# Surrogate-model predictions for real and hypothetical materials (not calculations)

ML-HSE gives the point defect Li(Cd) in ordered Cd0.75Zn0.25Te in I-42m (remark: further charges may be stable) a transition level above valence band (0/-1) of 0.04 eV.
ML-r²SCAN predicts that Hf5Si3 on a Si(110) substrate, with interfacial Mg has an interface energy of 0.90 J/m².
ML-HSE predicts that C4H6O6Zn in P21/c has an estimated band gap of 4.66 eV.
ML-r²SCAN gives Tl3AsO3 in R3m (temperature: 300) a mean lattice thermal conductivity with one isotope of each element at 300 K by the Boltzmann equation in r2SCAN of 0.56 W/(m K).
ML-r²SCAN gives Pd4Cu2Zn3 in P-3m1 a plasma frequency of 6.13 eV.
ML-r²SCAN predicts that Cs6Mg3Be6Te8S4 in Ibam has a shear modulus of 14.1 GPa.
ML-r²SCAN predicts that Sr2LuWO6 in P21/c (remark: without LO-TO splitting) has a top optical phonon of 804 cm⁻¹.
ML-HSE06 + SOC gives the junction between InGaAs (In content 93.75%) and In0.4375Al0.5625As0.625Sb0.375 on a (110) InAs substrate (remark: this method failed a lab check) an electron barrier from the first layer into the second of 0.82 eV.